Approximate values from a learned model for real and hypothetical materials

ML-r2SCAN+rVV10 with HSE06 band edges predicts that Ac vacancy in AcMgGeCl (R-3m) (in the growth that favours it most) (remark: further charges may be stable) has a formation energy with Fermi level in mid gap of 2.98 eV.
ML-r2SCAN predicts that amorphous In66Zn17Sn9Ga8 oxide (remark: a learned potential made the glass) has a static dielectric constant of 15.4.
ML-r2SCAN gives La–Mg–Si glass (37 at.% La, 25 at.% Mg and 38 at.% Si) (remark: a learned potential made the glass; the modulus is about 15% above a fully relaxed glass's) a Young's modulus of 59 GPa.
an ML model of a learned potential predicts that amorphous Sb24Se58Te18 has a density of 5.21 g/cm³.